Surrogate-model predictions

rock-salt TaC, Au_Ta bound to a nearest-neighbour Ta vacancy | surrogate r2SCAN | kinetic barrier to long-range diffusion 4.27 eV
SiC in F-43m, K hopping via vacancies, 3C, on C's site, paired with a vacancy of C, charge +1 | ML-HSE06 | migration energy 5.17 eV
In0.5Ga0.5As, with In and Ga in alternate (001) planes (the real alloy is mostly random), first-neighbour pair formed by substitutional Te on the As site and substitutional Ti on the Ga site | ML-HSE06 | stabilization energy of the pair in Te_As(+1) + Ti_Ga(+1) → Te_As–Ti_Ga(+2) -0.34 eV
GaP in F-43m, Sb migration by the interstitial mechanism, zinc-blende, charge +1 | estimated r2SCAN | migration energy 0.83 eV